# Values estimated by a neural network for possibly hypothetical materials (not first-principles results)

According to ML-r2SCAN+rVV10, orthorhombic ordered Cd0.5Zn0.5Se (Pmc2_1) (T = 300 K) has an isotopically pure lattice thermal conductivity of 5.5 W/(m K).
According to ML-r2SCAN+rVV10, a (111)-oriented cubic ordered SrSe0.25S0.75 surface (Pm-3m) has a surface energy of 0.97 J/m2.
According to ML-r2SCAN with hybrid band edges, amorphous Hf0.6Si0.4O2 deposited on GaAs (remark: a learned potential made the glass; this method failed a lab check) has an electron barrier of 2.67 eV.
At the ML-r²SCAN level, rhombohedral AgSb2Os3Pt7Rh (R-3m) shows a plasma frequency of 3.96 eV.
According to an ML model of a dielectric-dependent hybrid+SOC, the interface of LaAl0.5Lu0.5O3 with Sr0.5Pb0.5ZrO3, (001) orientation, at the in-plane lattice constant of SrHf0.75Ti0.25O3 (remark: this method failed a lab check) has an electron barrier from the first layer into the second of -1.71 eV.
According to ML-r2SCAN+rVV10, rhombohedral AgTlC2O6 (R-3) has a shear modulus of 20.6 GPa.
According to ML-r²SCAN, triclinic K6MnAl3O12H4F2 (P1) has a predicted band gap of 0.77 eV.
According to ML-r2SCAN+rVV10, a-As10Se68S22 (remark: a learned potential made the glass) has a density of 3.77 g/cm³.
At the ML-r²SCAN level, orthorhombic In2Cd2LaBa (Pmmm) shows a bulk modulus of 41.3 GPa.
At the ML-r²SCAN level, triclinic Ge2Te2P2Ru9 (P1) shows a resistivity at 300 K of 80 μΩ cm.
According to ML-r2SCAN+rVV10 with HSE06 band edges, V3Sn(100) on a MgMoO4(110) substrate (remark: this method failed a lab check) has an electron barrier of 0.87 eV.
According to ML-r²SCAN, the crystalline Hf3MoN4/amorphous HfO2 interface (remark: a learned potential made the glass) has a unrelaxed work of separation of 2.45 J/m².